Estimates, from a fitted model

Columns: ML-estimated thermal conductivity κ [W/(m K)]; ML-estimated Debye temperature [K]
Ni$_{0.42}$Ti$_2$Sr$_{3.2}$Mg$_{0.8}$ (space group C2/m, no. 12), 1.38 192
Ce2Tb2O7, 5.1 425
KO$_2$Tm, 5.5 403
ScGeTe3, 1.54 188
AgBiOTe, 0.61 176
YTlGa4S8, 0.90 257
RuSe$_{1.6}$S$_{0.4}$, 9.2 418
Cu$_{0.68}$Ag$_{0.3}$Ti$_{0.08}$Al$_{0.92}$Te$_2$ (space group I-42d, no. 122), 1.68 208
EuAl$_{2.06}$Ga$_{1.94}$, 18.7 301
NaTeAg, 0.61 172
HoScTe$_3$ (space group Pnma, no. 62), 0.99 207
InPdSb, 23.7 200
AlInSe3, 0.93 210
NaBiSO, 1.20 230
KAlSe2, 1.59 191
Ca6ZrS7.5Se0.5, 2.37 379
Ge$_2$Hg$_6$O$_7$, 1.36 187
Ag$_5$In$_2$S$_4$TaTe$_4$, 0.373 150
NaNdO$_6$Ti$_2$, 1.95 560
Fe$_2$NV, 14.8 519
Cu3NbS3.69Se0.31, 3.16 289
PPbS$_3$Tl, 0.52 160
CoDy₃S₆, 1.55 294
AlAs$_{0.04}$Sb$_{0.96}$, 26.5 299
La$_2$MgS$_4$, 1.51 294
CaS$_6$SeSr$_2$, 1.51 284
Fe$_4$N$_{12}$Sm, 7.4 488
NdSb2P2ClO2, 1.89 247
CaGd$_2$O$_4$, 1.95 389
Ti$_{0.7872}$Mo$_{0.0328}$Nb$_{0.272}$Al$_{0.908}$, 16.4 496
O$_{12}$Sc$_5$Y$_3$, 6.3 617
Se$_6$Si$_2$Sr$_3$, 1.23 220